1. Mg3ZnO4 (Pmmm), interstitial Cu, in the growth that favours it most: ML-r²SCAN with HSE06 band edges (remark: further charges may be stable) defect formation energy E^f for a mid-gap Fermi level 4.94 eV
2. GeSe₂O₆ (Pa-3), point defect Cl_O, under the most favorable growth conditions for the defect: ML-r²SCAN with HSE06 band edges (remark: further charges may be stable) defect formation energy E^f for a mid-gap Fermi level 2.39 eV
3. Ga₄Y₂Ca₆O₁₅ (C2), point defect Ga_Y, under the most favorable growth conditions for the defect: ML-r²SCAN with HSE06 band edges (remark: further charges may be stable) defect formation energy E^f for a mid-gap Fermi level 0.89 eV
4. AlGaSbAs (R3m), point defect Sᵢ: an ML model of the study of a defect (r²SCAN, against HSE06's band edges) (remark: further charges may be stable) defect formation energy for a midgap Fermi level, minimized over the allowed atomic chemical potentials 2.72 eV
5. V₂HgO₆ (Pbcn), point defect v_Hg, under the most favorable growth conditions for the defect: ML-r²SCAN with HSE06 band edges (remark: further charges may be stable) defect formation energy E^f for a mid-gap Fermi level 2.06 eV
6. Hf₃Ca₃Na₄K₂Te₁₂ (P2/m), point defect N_Te, under the most favorable growth conditions for the defect: ML-r²SCAN with HSE06 band edges (remark: further charges may be stable) defect formation energy E^f for a mid-gap Fermi level 1.35 eV
7. Ba2ZrO4 (I4/mmm), In on Zr's site: an ML model of the study of a defect (r²SCAN, against HSE06's band edges, with one trapped carrier's self-interaction removed) (remark: further charges may be stable) defect formation energy for a midgap Fermi level, minimized over the allowed atomic chemical potentials -0.47 eV
8. Hf₂TaO₂N₃ (Cmcm), point defect Al_Hf: an ML model of the study of a defect (r²SCAN, against HSE06's band edges) (remark: further charges may be stable) defect formation energy for a midgap Fermi level, minimized over the allowed atomic chemical potentials 2.30 eV